Estimates for ideal, clean interfaces

* Pnma Ni2Si(100) on I4/mcm Fe2B(001): ML-r2SCAN+rVV10 work of separation (WoS) 4.41 J m-2
* I41/amd Sn(100) on Cmcm SnSe(010): ML-r2SCAN+rVV10 (remark: this method failed a lab check: work of separation) work of separation (WoS) 0.53 J m-2
* ZrGeTe4 (010) (Cmc21)/Mg3Sb2 (0001) (P-3m1): ML-r2SCAN+rVV10 work of separation (WoS) 0.39 J m-2
* Nb3Ge (100) (Pm-3n)/GaAs (110) (F-43m): ML-r2SCAN+rVV10 (remark: this method failed a lab check: work of separation) work of separation (WoS) 2.45 J m-2
* LaCuO3 (01-12) (R-3c)/PbTi3O7 (100) (P21/m): ML-r2SCAN+rVV10 (remark: this method failed a lab check: work of separation) work of separation (WoS) 0.79 J m-2
* Ni3P (101) (I-4)/InF3 (0001) (R-3c): ML-r2SCAN+rVV10 (remark: this method failed a lab check: work of separation) work of separation (WoS) 0.94 J m-2
* LuS (100) (Fm-3m)/CaAg (001) (Cmcm): ML-r2SCAN+rVV10 work of separation (WoS) 1.11 J m-2
* NbRh3 (111) (Pm-3m)/ScB2 (0001) (P6/mmm): ML-r2SCAN+rVV10 work of separation (WoS) 6 J m-2